Estimated by a model fitted to DFT

surrogate r2SCAN+rVV10 predicts that P63/mmc ZrNi3(10-11) on P6/mmm CoSn(10-10) has a work of separation of 4.2 J/m². surrogate r2SCAN+rVV10 gives Ta₅Si₃(110) [I4/mcm] on a NiGe(001) [Pnma] substrate a work of separation of 3.79 J/m². surrogate r2SCAN+rVV10 predicts that Mo₂C(010) [Pbcn] on an Yb(110) [Fm3̄m] substrate has a work of separation of 2.73 J/m². surrogate r2SCAN+rVV10 gives Pm-3m NiAl(110) on Cmc21 Sr2Nb2O7(010) (remark: this method failed a lab check: work of separation) a work of separation of 1.16 J/m². surrogate r2SCAN+rVV10 predicts that Pm-3m NdZn(110) on Pm-3m TiRu(111) has a work of separation of 3.49 J/m². surrogate r2SCAN+rVV10 predicts that Cmcm NiB(010) on C2/c Li3TaO4(001) (remark: this method failed a lab check: work of separation) has a work of separation of 1.6 J/m². surrogate r2SCAN+rVV10 gives FePd(001) [P4/mmm] on a PtSi(101) [Pnma] substrate a work of separation of 3.56 J/m². surrogate r2SCAN+rVV10 predicts that P63/mmc V2GaC(0001) on Fd-3m Pd13Te3(111) has a work of separation of 4.01 J/m². surrogate r2SCAN+rVV10 gives PrMg(100) [Pm3̄m] on an Os(101̄1) [P6₃/mmc] substrate a work of separation of 3.94 J/m². surrogate r2SCAN+rVV10 gives Nb(110) [Im3̄m] on a SrHg(110) [Pm3̄m] substrate a work of separation of 2.01 J/m². surrogate r2SCAN+rVV10 gives LaCuOS(102) [P4/nmm] on a LaScO₃(100) [Pnma] substrate a work of separation of 1.05 J/m². surrogate r2SCAN+rVV10 gives Fm-3m Al(110) on P63/m Nb3S4(10-10) a work of separation of 1.6 J/m².